At the ML-r2SCAN meta-GGA level, an amorphous SiO<sub>2</sub>/HfO<sub>2</sub> stack with an oxide layer whose cations are 75% vanadium and 25% indium (remark: a learned potential made the glass; this method failed a lab check; the HfO2 is largely crystalline) shows a threshold voltage shift ΔV<sub>th</sub> of -0.179 V.